Estimates, from a fitted model

Columns: ML-estimated refractive index; ML-estimated high-frequency dielectric constant
Cs₂Ca₂Se₃O₁₂: 1.6 2.62
calcium titanium sulfide: 3.1 10.9
K₀.₆Cs₀.₄BrO₃: 1.6 2.75
Cl₂F₇Sr₃Y: 1.6 2.50
Ni₂N₂O₇: 1.8 3.22
InK₃H₆: 1.7 3.07
Cr₃I₅Mo: 2.7 6.3
HfCa₆Si₂O₄: 2.5 7.8
FePr₂SbO₇: 2.2 4.59
MnRb₂Br₄ [Pnma]: 1.7 2.89
Na₂Ca₂S₃O₁₂: 1.5 2.46
TbRbAs₄O₁₂: 1.7 2.89
ZnO₆Cl₂: 1.6 2.71
Eu₀.₀₀₀₈Mg₀.₀₁₄Zn₀.₉₇Cd₀.₀₀₆Fe₀.₀₀₉₂CO₃: 1.8 3.15
LiAlS₃Cl₃.₇₆Br₀.₂₄O₆ [Pnma]: 1.7 2.80
cesium tetraiodogallate: 1.9 3.62